Surrogate-model predictions

Pt(001) on a rutile-type GeO<sub>2</sub>(110) substrate | surrogate r2SCAN+rVV10 (remark: this method failed a lab check: a work of adhesion's change between two substrates) | ideal work of separation (W<sub>sep</sub>): 1.13 J m-2
tetragonal LaOF(100) on top of monoclinic As<sub>2</sub>S<sub>3</sub>(010) | surrogate r2SCAN+rVV10 | separation work: 0.69 J m-2
cubic HfW<sub>2</sub>(111) on top of tetragonal BiOBr(001) | surrogate r2SCAN+rVV10 (remark: this method failed a lab check: work of separation) | separation work: 0.94 J m-2
tetragonal Ga<sub>2</sub>AsP(100) [zincblende (110)] on top of perovskite PrScO<sub>3</sub>(100) | surrogate r2SCAN+rVV10 | separation work: 1.41 J m-2
trigonal Zr<sub>5</sub>Te<sub>6</sub>(11-20) on top of AlB2-type ThNi<sub>2</sub>(0001) | surrogate r2SCAN+rVV10 | separation work: 2.89 J m-2
WC-type ZrTe(10-10) on top of trigonal Ag<sub>2</sub>F(10-10) | surrogate r2SCAN+rVV10 | separation work: 0.74 J m-2
V(110) on a Nb<sub>2</sub>O<sub>5</sub>(100) substrate | surrogate r2SCAN+rVV10 (remark: this method failed a lab check: a work of adhesion's change between two substrates) | ideal work of separation (W<sub>sep</sub>): 3.91 J m-2
hexagonal CrSb(10-10) on top of oP<sub>10</sub>-CrB<sub>4</sub>(101) | surrogate r2SCAN+rVV10 | separation work: 2.1 J m-2